Neural-network predictions for real and hypothetical materials:

monoclinic IrO6Sr3Zn (space group C2/c, no. 15)
functional: ML-DFT (r2SCAN)
bulk modulus: 114 GPa